# ML estimates for possibly hypothetical materials (not first-principles results)

When (Ti,Cs)O_x-inserted amorphous SiO2/HfO2 (inserted cations: 75% Ti, 25% Cs) is calculated with ML-r²SCAN (remark: a learned potential made the glass; this method failed a lab check; the HfO2 is largely crystalline), the V_t shift is -0.651 V.

When the H interstitial in Mg2CdPt3S6 in #4 is calculated with ML-DD-RSH-CAM (remark: further charges may be stable), the donor level (1+/0) above E_v is 1.78 eV.

When Ca3Al2MoO9 in #164 is calculated with ML-HSE06, the estimated VBM–CBM gap is 2.80 eV.

We ran ML-r²SCAN on amorphous La45Ni33Ti22 oxide (remark: a learned potential made the glass) and found that its static relative permittivity is 21.7.